Approximate values from a learned model for real and hypothetical materials.

We ran ML-r2SCAN+rVV10 on the Rh (001)–rutile-type OsO2 (110) interface (remark: this method failed a lab check) and found that its interface separation energy is 2.69 J/m².

When a (131)-oriented surface of Ti3SbN (Cmcm, #63) is calculated with ML-r2SCAN, the work function φ is 3.88 eV.

When Sn32Ni12Sc3Y3Ba6 (P4/mmm, #123) is calculated with ML-r2SCAN, the plasma frequency is 2.74 eV.

We ran ML-HSE06 on InLiF4 (Pbcn, #60) and found that its electronic dielectric constant is 2.22.

We ran ML-r2SCAN with HSE06 band edges on Hf3Ge2 on Si(001), with segregated Ga (remark: this method failed a lab check) and found that its electron barrier height is 0.29 eV.

When LaNi3CuAu8 (C2/m) is calculated with ML-r2SCAN, the estimated electronic band gap is 0.00 eV.

We ran ML-r2SCAN on SrZrAs2O8 (P-3m1, #164) and found that its shear modulus G is 34.7 GPa.

When RhLa (Pm-3m, #221) is calculated with ML-r2SCAN, the intrinsic resistivity at 300 K is 18.5 μΩ-cm.

We ran ML-r2SCAN on MgSmCa2N3 (P4/mmm, #123) (remark: 4f levels left out) and found that its estimated electronic band gap is 0.11 eV.

We ran ML-HSE06 on In2O2F6 (P3, #143) and found that its estimated electronic band gap is 4.02 eV.

When Si0.09375Ge0.90625/ZnS0.25Se0.75 on GaAs(001) is calculated with ML-HSE06 + spin-orbit coupling (remark: this method failed a lab check), the VBO (Si0.09375Ge0.90625 relative to ZnS0.25Se0.75) is 1.55 eV.

We ran an ML model of a dielectric-dependent hybrid + spin-orbit coupling on Sr0.5Pb0.5Zr0.75Ti0.25O3/LaScO3 on SrHf0.75Ti0.25O3(001) (remark: this method failed a lab check) and found that its CBO (LaScO3 relative to Sr0.5Pb0.5Zr0.75Ti0.25O3) is 1.88 eV.

We ran ML-r2SCAN+rVV10 with HSE06 band edges on monolayer PdSe2 on Ru(10-10) (remark: this method failed a lab check) and found that its electron barrier height is 1.16 eV.

We ran ML-r2SCAN on the (01-12) surface of Ir2Cu3 (P-3m1) and found that its work function φ is 4.98 eV.

We ran ML-r2SCAN on MnCu7O12 (P21/m) and found that its bulk modulus K is 162 GPa.

When SbAsO3 (P-1) is calculated with ML-r2SCAN+rVV10, the hole effective mass mp* is 1.76 m₀.

We ran ML-r2SCAN on Rh2Zn (P63/mmc, #194) and found that its intrinsic resistivity at 300 K is 24.3 μΩ-cm.

We ran ML-r2SCAN+U on Sn3NiF9 (P-3, #147) and found that its hole effective mass mp* is 3.7 m₀.

When the AlGaSb2 (001)/NiSb interface is calculated with ML-r2SCAN, the interfacial energy γ is 0.73 J/m².

We ran ML-r2SCAN+rVV10 on Ga and Ge on each other's sites in Ga2Ge2Se5 (R3m) (charge: 0) and found that its antisite pair formation energy (nearby sites) is 0.45 eV.

We ran ML-r2SCAN+rVV10 on amorphous Ge0.23Sb0.14Te0.39Se0.24 (remark: a learned potential made the glass) and found that its volumetric mass density is 5.23 g cm⁻³.

When AlRhVTi (F-43m, #216) is calculated with ML-r2SCAN (remark: without LO-TO splitting), the top zone-centre optical mode is 350 1/cm.

We ran ML-r2SCAN+rVV10 on a neutral S-site vacancy (V(S)) in Sn3ZnBa2S6 (Pmn21, #31) (S-rich) and found that its defect formation enthalpy ΔHf is 2.56 eV.

When amorphous Al0.48Si0.35Lu0.09Te0.08O1.71 is calculated with ML-r2SCAN+rVV10 (remark: a learned potential made the glass), the formation energy per atom (E_form) is -2.98 eV/atom.

When HgMgSrAs2 (P3m1, #156) is calculated with ML-r2SCAN, the ΔHf is -0.87 eV/atom.

When a substitutional N impurity at the O site (N(O)) in RuTiSrKO6 (Pmmm, #47) (in the growth that favours it most) is calculated with ML-r2SCAN with HSE06 band edges (remark: further charges may be stable), the defect formation energy with EF halfway between the VBM and CBM is 3.40 eV.

When Mn2MoO5 (P2/c) is calculated with ML-r2SCAN+U, the hole effective mass mp* is 3.6 m₀.

When a CuScO2 (10-10) (P63/mmc)/BaTe (100) (Fm-3m) junction is calculated with ML-r2SCAN+rVV10 with HSE06 band edges, the VBO (CuScO2 relative to BaTe) is -1.04 eV.

We ran ML-r2SCAN on Al16Rh7Zr6 (Fm-3m, #225) (remark: without LO-TO splitting) and found that its top zone-centre optical mode is 392 1/cm.

When a dilute Ag solute in Nb (Im-3m) is calculated with ML-r2SCAN, the heat of solution ΔH_sol from the pure element is 0.70 eV.

We ran ML-r2SCAN on amorphous Zr0.82Ta0.12Al0.06O2.03 (remark: a learned potential made the glass) and found that its static k value is 22.8.

We ran ML-r2SCAN+rVV10 on amorphous Ba54La46 oxide (remark: a learned potential made the glass) and found that its Young's modulus is 47.4 GPa.